Estimates, from a fitted model

Columns: ML-estimated bulk modulus [gigapascals]; ML-estimated formation enthalpy [eV/atom]; ML-estimated Young's modulus [GPa]
V<sub>2</sub>SO<sub>4</sub> | 47.2 -2.10 80
Ti0.96Nb0.04B1.97 | 250 -1.10 574
rhombohedral AsF<sub>3</sub> (R-3c) | 8.3 -2.17 16
Bi<sub>0.97</sub>Sb<sub>0.03</sub>S | 40.3 -0.31 44
EuTeO<sub>4</sub> | 107 -2.29 130
Mn5Si3Ge2 | 142 -0.27 220
SCuO<sub>2</sub> | 40.0 -0.92 51
Rb<sub>2</sub>TaAgSe<sub>4</sub> | 15.8 -1.01 18
V<sub>4</sub>Mo<sub>6</sub>PtW | 253 -0.17 290
K3MgBi2WF15 | 36.6 -2.85 46
AlTe | 27.9 -0.52 37
Mn<sub>6</sub>Zn<sub>5</sub>O<sub>17</sub> | 184 -1.88 170
SrZn(SiO<sub>3</sub>)<sub>2</sub> | 99 -3.02 140
SiS | 28.2 -0.59 51
tetragonal CsNa<sub>8</sub>CrI<sub>2</sub>O<sub>8</sub> (I-42m) | 39.4 -1.69 48
Ti0.9Pb0.1H2 | 108 -0.42 90